Values estimated by a neural network for possibly hypothetical materials (not calculations)

ML-r2SCAN+rVV10 predicts that a-Ga67S33 (remark: a learned potential made the glass) has a mass density (ρ) of 4.4 g/cc.

ML-r2SCAN+rVV10 predicts that monoclinic Sr14Ga7Sn7Po2As8 (P21/m, no. 11) has an enthalpy of formation of -1.0 eV per atom.

ML-r2SCAN+rVV10 predicts that orthorhombic SrSO4 (Pmn21, no. 31) has an enthalpy of formation of -2.5 eV per atom.

ML-r2SCAN+rVV10 with HSE06 band edges gives RuAl(110)/1L-PdSe2 (remark: this method failed a lab check) an n-type Schottky barrier height of 1.0 eV.

ML-r2SCAN+rVV10 with HSE06 band edges gives Ni3N(0001) on a BaGeF6(10-10) substrate (remark: this method failed a lab check) an n-type Schottky barrier height of 2.2 eV.

ML-r2SCAN+rVV10 gives a-SiO2-Al2O3-CaO (molar ratio 72.6:19:8.3) (remark: a learned potential made the glass) a per-atom formation energy of -3.1 eV per atom.

ML-r2SCAN+rVV10 with HSE06 band edges predicts that Co2MnSi(111) on a CuBS2(110) substrate (remark: this method failed a lab check) has an n-type Schottky barrier height of 1.4 eV.

ML-r2SCAN+U gives rhombohedral BaNiMo2O8 (R-3, no. 148) a me* of 9 m_e.

ML-r2SCAN+U gives orthorhombic KNaWMo2O10 (P212121, no. 19) an estimated energy gap of 3.5 eV.

ML-r2SCAN with HSE06's shift predicts that a-Al2O3-HfO2-Ta2O5 (molar ratio 43.7:51.9:4.4) (remark: a learned potential made the glass; this method failed a lab check) has an estimated Tauc gap of 5.4 eV.

ML-r2SCAN+rVV10 predicts that Rh(111) on TiB(210) (FeB structure) (remark: this method failed a lab check) has an interface separation energy of 5.2 J/m².

ML-r2SCAN+rVV10 predicts that monolayer α-In2Se3 (octahedral In down) on NbS2 has an unrelaxed work of separation W_sep of 0.3 J/m².